Machine-learning estimates, not calculations

surrogate r2SCAN+rVV10 gives tetragonal Sn (100) covered by monoclinic CuAl (001) a work of separation per unit area of 1.93 J m⁻².

surrogate r2SCAN+rVV10 predicts that tetragonal HfO$_{2}$ (100) covered by cubic YB$_{6}$ (110) (remark: this method failed a lab check: work of separation) has a work of separation per unit area of 1.57 J m⁻².